These calculated values have been blurred a little, so none is exact

A defect pair of a Mg dopant on a Hf site and a Mg dopant on a Hf site in monoclinic HfO2 was studied in approximate HSE06 (remark: the host may rearrange around Mg_Hf–Mg_Hf(+1); a lower state of Mg_Hf–Mg_Hf(+1) may be missing; the host may rearrange around Mg_Hf–Mg_Hf(0)), where its (+1/0) CTL above the VBM equals 0.3 eV.

Al on Ge's site next to interstitial H in rutile GeO2 (P42/mnm) was studied in approximate HSE06, where its E_bind for n-type limit, E_F = E_c (> 0 is attractive) equals 0.42 eV.

A defect pair of a W dopant on a Hf site and a vacancy on the O sublattice in ordered Hf0.5Zr0.5O2 (#7) (long-range-ordered alloy) was studied in approximate HSE06, where its (0/-2) CTL above the VBM equals 4.58 eV.

Within approximate HSE06, a defect pair of a C dopant on an O site and a H interstitial defect in monoclinic ZrO2 (#14) is found to have an E_bind for C_O^•• + H_i^• ⇌ (C_O-H_i)^••• (> 0 is attractive) of 1.6 eV.

Within approximate HSE06, a defect pair of a F dopant on an O site and a vacancy on the O sublattice in zircon-type HfSiO4 is found to have an E_bind for neutral pair from neutral constituents (> 0 is attractive) of 1.28 eV.

A defect pair of a C dopant on a Ga site and a C dopant on a N site in wurtzite GaN (#186) was studied in approximate HSE06, where its E_bind for C_Ga^• + C_N^× ⇌ (C_Ga-C_N)^• (> 0 is attractive) equals 1.46 eV.

Within approximate HSE06, a defect pair of a S dopant on an O site and a Sn dopant on a Ga site in monoclinic Ga2O3 is found to have an E_bind for neutral pair from neutral constituents (> 0 is attractive) of -0.33 eV.

Within approximate HSE06, a defect pair of a Hf dopant on an Al site and a H interstitial defect in theta-Al2O3 (#12) is found to have a (-1/-2) CTL above the VBM of 6.65 eV.

Al on Si's site next to interstitial H in 4H-SiC (P63mc) was studied in approximate HSE06, where its E_bind for E_F = E_v + E_g/2 (> 0 is attractive) equals 1.28 eV.

Within approximate HSE06, a defect pair of a substitutional Zn impurity and a substitutional Zn impurity in Si-I is found to have a (-1/-2) CTL above the VBM of 0.68 eV.

A defect pair of a Sc dopant on an Al site and the N self-interstitial in wurtzite AlN (#186) was studied in approximate HSE06, where its E_bind for Sc_Al^× + N_i^• ⇌ (Sc_Al-N_i)^• (> 0 is attractive) equals 0.15 eV.

Within approximate HSE06, a defect pair of an Al dopant on a Si site and a Cu interstitial defect in quartz (SiO2) (#154) is found to have an E_bind for E_F = E_v + E_g/2 (> 0 is attractive) of 1.82 eV.